These calculated values have been blurred a little, so none is exact

Compound, Symmetry, Case, Theory, Remark, Result
HfO2, Pca21, complex of a Mg atom occupying a Hf site and a H atom at an interstitial site, approximate HSE06, the host may rearrange around Mg_Hf–H_i(+1), "+1/-1 level, VBM-referenced 1.04 eV"
Si2N2O, Cmc21, N vacancy, approximate HSE06, v_N(0) can rearrange into a lower defect; v_N can rearrange into a lower defect, transition level above valence band (+1/0) 3.04 eV
wurtzite AlN, -, nearest-neighbor pair of S replacing a N atom and Li on the Al site, approximate HSE06, -, transition level above valence band (+1/0) 0.9 eV
germanium, -, N_Ge substitutional defect immediately neighbouring one O atom in an interstitial position, approximate HSE06, -, (0/-1) level measured from the valence band maximum 0.16 eV